compound, symmetry, method, interband contribution to ε2 at 0.75 eV
Sc4GaTeSe2, P2/m, ML-r2SCAN, 19.4